Please note that all values here are machine-learned estimates of the indicated method's results, not actual calculations or measurements. Some random noise has been added.

For the dopant segregation energy (best interface site relative to the semiconductor interior, negative if the interface is preferred) for an extra F atom between lattice sites at an interface site in the YIn/Si(111) stack (remark: an idealized interface), the ML-r2SCAN value is about -3.6 eV.
The ML-r2SCAN number for the solute segregation energy (energy with the dopant at its preferred interface site less that with it in the semiconductor) of the HfSi (FeB type)/SiGe(110) heterointerface hosting the Au_i defect (remark: an idealized interface) is -2.66 eV.
The ML-r2SCAN functional places the segregation energy (best interface site versus semiconductor bulk, negative values favour pile-up) for one Nb atom in an interstitial position at the buried interface of Er3Si5-covered Ge(001) (remark: an idealized interface) at -2.2 eV.
With ML-r2SCAN, the segregation energy (best interface site versus semiconductor bulk, negative values favour pile-up) for the Ru_i defect at the interface of Gd on Si(001) (remark: an idealized interface) is -2.5 eV.
ML-r2SCAN predicts the segregation energy (dopant energy at the best interface site minus that inside the semiconductor) for an extra Cu atom between lattice sites sitting between the ReSi film and the SiGe(001) surface (remark: an idealized interface) to be -1.48 eV.
For a system consisting of CaAl2 on Si(111) with Te on a host lattice site at the interface (remark: an idealized interface), the ML-r2SCAN minimum segregation energy (interface minus semiconductor interior, at the most favourable site) is about -2.72 eV.
Result for substitutional P on the Ge site where Os meets Ge(111) (remark: an idealized interface), ML-r2SCAN level, solute segregation energy (energy with the dopant at its preferred interface site less that with it in the semiconductor): -1.25 eV.
Applied to interstitial Ta at the plane of contact between amorphous Y2O3 and Si(001) (remark: an idealized interface; a learned potential made the glass), ML-r2SCAN gives the dopant segregation energy (best interface site relative to the semiconductor interior, negative if the interface is preferred) as 0.1 eV.
Our ML-r2SCAN estimate of the bulk-to-interface segregation energy for the amorphous Si0.7Ge0.3O2/Si(001) heterointerface hosting Bi substituting for Si (remark: an idealized interface; a learned potential made the glass) is -1.2 eV.
Note that the ML-r2SCAN interfacial segregation energy for In at a site normally held by Si at the plane of contact between Gd5Si3 and Si(111) (remark: an idealized interface) is about -1.16 eV.
Applied to the Be_Si substitutional defect at the interface of SiGe(110) with an overlayer of ZrGe (remark: an idealized interface), ML-r2SCAN gives the segregation energy (final minus initial energy as the dopant leaves the semiconductor interior for the best interface site) as -1.7 eV.
